Task: estimate the ML-r2SCAN+rVV10 result for the (001) surface of NaLiPaSe3 (P21/m).
Answer: ionization potential 3.2 eV

Q: What does ML-r2SCAN give for Sr21SnW8O46 (P1)?
A: The static permittivity is 23.

Task: estimate the ML-r2SCAN with HSE06 band edges result for a N atom occupying a F lattice site in KF2 (#225) (in the growth that favours it most) (remark: further charges may be stable).
Answer: formation energy with Fermi level in mid gap 3.9 eV

Q: What does ML-r2SCAN give for Sr5Ti2Sn9 (#2)?
A: The estimated band gap is 0.0 eV.

Q: What does ML-r2SCAN+rVV10 give for a-Hf-P-La-O (cation ratio Hf:P:La = 73:21:6) (remark: a learned potential made the glass)?
A: The Young's modulus is 111 GPa.

Q: What does ML-r2SCAN give for Li24Al7OF43 (#186) (remark: without LO-TO splitting)?
A: The top optical phonon is 758 cm⁻¹.

Q: What does ML-r2SCAN give for amorphous N35Ti25Nb25Ga15 oxide (remark: a learned potential made the glass)?
A: The static dielectric constant is 17.

Q: What does ML-r2SCAN, quasi-harmonic to first order give for Mg6Rh5In (#71)?
A: The mean linear thermal expansion at 300 K by r2SCAN is 12 10⁻⁶/K.

Task: estimate the ML-r2SCAN+rVV10 result for F-43m CdS(110) on P63/mmc MoTe2(0001), fit 2 (remark: this method failed a lab check).
Answer: work of separation 0.3 J/m²

Task: estimate the ML-r2SCAN result for Rh3Cu on amorphous SiO2 (remark: a learned potential made the glass).
Answer: unrelaxed work of separation 0.6 J/m²

Q: What does ML-HSE06 give for the Hg3BeS4(102) surface (#121) (from the bulk band edges)?
A: The ionization potential is 6.3 eV.

Task: estimate the ML-r2SCAN result for Ga in Au at 700 K.
Answer: free energy of segregation to grain boundaries -0.3 eV

Task: estimate the ML-r2SCAN+rVV10 result for BaGe2Br6 (C2/m).
Answer: mean electron mass 0.5 electron masses

Task: estimate the ML-r2SCAN result for ThRh3C (#221).
Answer: energy of formation -0.5 eV per atom

Task: estimate the ML-r2SCAN+rVV10 result for a stack of two CaHCl monolayers (remark: this method failed a lab check).
Answer: work of separation 0.36 J/m²

Q: What does ML-r2SCAN give for RbBH4 (#83)?
A: The electronic permittivity is 2.3.

Q: What does ML-r2SCAN give for Ac2MgO4 (#150)?
A: The static permittivity is 26.

Q: What does ML-r2SCAN+rVV10 give for the Cr2GeVS6(121) surface (#84)?
A: The surface energy is 0.7 J/m².

Q: What does ML-RPBE give for the Mn3In3Co2(010) surface (#2)?
A: The adsorption energy of N by RPBE is -0.2 eV.

Q: What does ML-r2SCAN give for Zr2NiZn5 (#55)?
A: The bulk modulus is 118 GPa.

Q: What does ML-r2SCAN give for Ag at infinite dilution in Sn (#141)?
A: The heat of solution from its element is 0.4 eV.

Task: estimate the ML-r2SCAN+rVV10 result for a ZrRu(100)/Hf2N2S(0001) stack (remark: this method failed a lab check).
Answer: work of separation 3.1 J/m²

Task: estimate the ML-HSE06 on a learned potential's paths result for Mg migration by the interstitial mechanism in Mg2O2 (P63/mmc) (charge: 1, path: the easiest).
Answer: migration barrier 1.1 eV

Q: What does ML-r2SCAN+U give for a neutral Ba vacancy defect in Ba2NbTeO6 (#225) (Ba-rich)?
A: The defect formation energy is 3.7 eV.

Task: estimate the ML-r2SCAN result for Pd and Sn on each other's sites in BaPdSn (P213) (charge: 0).
Answer: energy to exchange two nearby atoms 1.8 eV

Task: estimate the ML model of a learned potential result for a-Sb-Te-Ga-As (29 at.% Te, 21 at.% Ga and 2 at.% As, balance Sb).
Answer: density 5.8 g/cm³

Q: What does ML-r2SCAN+rVV10 give for a-Sb-Te-S-Se (27 at.% Te, 14 at.% S and 12 at.% Se, balance Sb) (remark: a learned potential made the glass)?
A: The Young's modulus is 21 GPa.

Task: estimate the ML-r2SCAN result for Sr3BN3 (#123) (at 300 K).
Answer: isotopically pure lattice thermal conductivity 5 W/(m K)

Q: What does ML-r2SCAN+rVV10 give for amorphous Se88W12 oxide (remark: a learned potential made the glass)?
A: The Young's modulus is 38 GPa.

Q: What does ML-r2SCAN give for Li6Mn2TeO8 (#26)?
A: The mean linear thermal expansion at 300 K is 13 ppm/K.

Task: estimate the ML-r2SCAN result for the Sr2CrBa3(001) surface (#71).
Answer: surface energy 0.3 J/m²

Task: estimate the ML-r2SCAN result for Cs3As2F9 (P-3m1).
Answer: mean electron mass 1.5 electron masses